Estimates for ideal, clean interfaces

Compound	Method	Remark	Ideal work of separation (W_sep) [J/m²]
film of scandium trialuminide (111) on CaPdF₆ (112̄0)	estimated r2SCAN+rVV10	this method failed a lab check: work of separation	3.96
film of titanium (0001) on Hf₅Si₃ (0001)	estimated r2SCAN+rVV10	-	4.24
film of gold (111) on tin dioxide (100)	estimated r2SCAN+rVV10	this method failed a lab check: work of separation	0.76
film of vanadium nitride (100) on platinum (100)	estimated r2SCAN+rVV10	-	3.28
film of MgAg (100) on HfSiS (001)	estimated r2SCAN+rVV10	-	0.95
film of YGe₃ (010) on AlB2-type yttrium disilicide (101̄1)	estimated r2SCAN+rVV10	-	1.9
film of SrPd₂ (111) on sodium chloride (100)	estimated r2SCAN+rVV10	this method failed a lab check: work of separation	0.46
Pnnm OsP2(001) on P63/mmc K3P(10-10)	estimated r2SCAN+rVV10	-	1.1
film of CuScS₂ (112̄0) on lithium fluoride (100)	estimated r2SCAN+rVV10	-	0.54
film of Sr₃SnO (100) on lanthanum borate (101)	estimated r2SCAN+rVV10	this method failed a lab check: work of separation	1.29
film of YCo₅ (0001) on selenium dioxide (100)	estimated r2SCAN+rVV10	this method failed a lab check: work of separation	1.98
F-43m NiMnSb(110) on Fd-3m CoCr2O4(110)	estimated r2SCAN+rVV10	this method failed a lab check: work of separation	2.28
film of dimolybdenum carbide (010) on gallium germanium telluride (0001)	estimated r2SCAN+rVV10	this method failed a lab check: work of separation	1.51
film of sodium chloride (100) on LiC (011)	estimated r2SCAN+rVV10	-	0.29
P41212 Ti5Si4(101) on P42/mmc PtS(101)	estimated r2SCAN+rVV10	this method failed a lab check: work of separation	2.8
film of ScPd₃ (111) on tin dioxide (101)	estimated r2SCAN+rVV10	this method failed a lab check: work of separation	2.46
film of titanium (0001) on CaPtO₃ (110)	estimated r2SCAN+rVV10	this method failed a lab check: work of separation	8.08
Pnma NiGe(101) on R-3m NaHoS2(0001)	estimated r2SCAN+rVV10	this method failed a lab check: work of separation	0.48
Fd-3m ScNi2(111) on P63/mmc PtSb(10-10)	estimated r2SCAN+rVV10	-	2.85
film of hafnium monosilicide (210) on YNi₂ (110)	estimated r2SCAN+rVV10	-	3.4
film of rhenium (101̄0) on Cu₂SnTe₃ (010)	estimated r2SCAN+rVV10	-	2.14
R3m NiS(11-20) on Pnma Cs2S(001)	estimated r2SCAN+rVV10	this method failed a lab check: work of separation	0.64
film of Mo₃B₂ (100) on barium zincate (011̄2)	estimated r2SCAN+rVV10	this method failed a lab check: work of separation	2.45
film of copper indium oxide (011̄2) on gallium antimonide (110)	estimated r2SCAN+rVV10	-	0.95
film of dysprosium (101̄0) on rubidium azide (112)	estimated r2SCAN+rVV10	this method failed a lab check: work of separation	1.34
film of Ta₄AlC₃ (0001) on trititanium aluminide (202̄1)	estimated r2SCAN+rVV10	-	4.69
film of TiAlN₂ (110) [rock salt (100)] on scandium trialuminide (110)	estimated r2SCAN+rVV10	-	1.43
P63/mmc AuSn(10-11) on R-3m LiPb(11-20)	estimated r2SCAN+rVV10	-	1.24
film of potassium arsenide (101̄0) on ScAlN₂ (100) [wurtzite (11-20)]	estimated r2SCAN+rVV10	-	0.78
film of terbium (0001) on rhombohedral alumina (0001)	estimated r2SCAN+rVV10	this method failed a lab check: work of separation	2.27
film of titanium trialuminide (101) on titanium monoboride (101)	estimated r2SCAN+rVV10	-	4.03
film of ZrRu (100) on iron platinum (101)	estimated r2SCAN+rVV10	-	4.39